ML estimates for possibly hypothetical materials (not calculations):

[ML-DFT (r2SCAN)] Fe72In6Si17P5 metallic glass (remark: a learned potential made the glass): density (d) = 7.05 g/cc